tetragonal Al4 Au3 Ti1 Y2 (P-4m2)
functional: ML-r²SCAN
shear modulus μ: 41.8 GPa